Approximate values from a learned model for real and hypothetical materials

| Formula | Symmetry | Method | in-plane (ab) electron effective mass [m₀] |
|---|---|---|---|
| Sc₃Mg₂Nb₃O₁₄ | R3̄m | ML-DFT (r2SCAN) | 1.14 |